Estimates for ideal, clean interfaces

Task: estimate the surrogate r2SCAN+rVV10 result for a hexagonal NbAu2 (10-10)/orthorhombic GeSe (100) stack (remark: this method failed a lab check: work of separation).
Answer: interface separation energy 2.61 J/m²

Task: estimate the surrogate r2SCAN+rVV10 result for a cubic TiN (100)/hexagonal PtSb (10-10) stack.
Answer: interface separation energy 0.89 J/m²

Task: estimate the surrogate r2SCAN+rVV10 result for a rhombohedral NaHF2 (01-12)/α-Ge3N4 (10-10) stack.
Answer: interface separation energy 1.1 J/m²

Task: estimate the surrogate r2SCAN+rVV10 result for Fm-3m InTe(100) on I4/mmm SrGa4(103).
Answer: interface separation energy 0.89 J/m²

Q: What does surrogate r2SCAN+rVV10 give for a cubic ZrB12 (111)/orthorhombic GeF2 (101) stack (remark: this method failed a lab check: work of separation)?
A: The interface separation energy is 1.13 J/m².

Q: What does surrogate r2SCAN+rVV10 give for Ba(110) on SnO2-ended BaSnO3(001) (cubic perovskite structure) (remark: this method failed a lab check: a work of adhesion's change between two substrates)?
A: The work of interfacial separation per unit area is 2.88 J/m².

Q: What does surrogate r2SCAN+rVV10 give for the La (001)–ilmenite-type MgTiO3 (0001) interface (remark: this method failed a lab check: a work of adhesion's change between two substrates)?
A: The work of interfacial separation per unit area is 1.41 J/m².

Task: estimate the surrogate r2SCAN+rVV10 result for a tetragonal Mo3B2 (110)/delafossite PtCoO2 (01-12) stack.
Answer: interface separation energy 3.9 J/m²